Estimates, from a fitted model

The ML-estimated ΔH_f of MnRu is 0.06 eV per atom.
The ML-estimated thermal conductivity k of Cd2ZrF8(H2O)6 is 1.0 W/(m K).
The ML-estimated zero-frequency dielectric constant of ScI3 is 13.
The ML-estimated index of refraction of LiScGe2O6 is 1.8.
The ML-estimated bandgap of Hg7.5P3.2As0.8Cl6 is 1.51 eV.
The ML-estimated elastic constant C11 of MgBrF is 105 gigapascals.
The ML-estimated work function φ of BiSeCl is 5.5 eV.
The ML-estimated melting point of Ce2Pd3As5 is 1276 K.
The ML-estimated bandgap of MnGa2PbS5 is 1.84 eV.
The ML-estimated ΔH_f of CsBiO3 is -1.3 eV per atom.
The ML-estimated melting point of Cd0.78Sr0.22F2 is 1287 K.
The ML-estimated lattice part of the thermal conductivity of LuNiAs is 9 W/(m K).
The ML-estimated Debye characteristic temperature of PO is 160 K.
The ML-estimated bandgap of H18C6N24 is 4.94 eV.
The ML-estimated elastic constant C12 of CsRbCl2 is 4.93 GPa.
The ML-estimated elastic stiffness constant C13 of Al1.95Fe0.05O3 is 118 GPa.